## hexagonal diruthenium trisilicide in P63/mmc
ML-r²SCAN results
rigidity modulus: 80 GPa